Learned estimates of DFT results (not first-principles results).

1. Al2Bi4O9 (P-3c1, no. 165): ML-HSE predicted VBM–CBM gap 2.88 eV